Q: What does ML-r²SCAN give for cubic PdNi3Ga8 in Pm-3m, #221?
A: The free-carrier plasma frequency is 7.37 eV.

Task: estimate the ML-r²SCAN result for monoclinic Ac2ON in C2/m, #12.
Answer: free-carrier plasma frequency 4.00 eV

Q: What does ML-r²SCAN give for hexagonal ZrCuMg2 in P6/mmm, #191?
A: The free-carrier plasma frequency is 3.66 eV.

Q: What does ML-r²SCAN give for orthorhombic MnFe in Pnma, #62?
A: The free-carrier plasma frequency is 2.96 eV.

Task: estimate the ML-r²SCAN result for monoclinic Ca4Nb5Rh3AuC10 in C2/m, #12.
Answer: free-carrier plasma frequency 2.42 eV

Task: estimate the ML-r²SCAN result for orthorhombic GdPdGe3 in Cmmm, #65.
Answer: free-carrier plasma frequency 3.82 eV

Task: estimate the ML-r²SCAN result for orthorhombic Na9Ca3Zn2P4Pd5 in Pmm2, #25.
Answer: free-carrier plasma frequency 3.01 eV

Task: estimate the ML-r²SCAN result for MgPd3Te6 in P-31m.
Answer: free-carrier plasma frequency 3.63 eV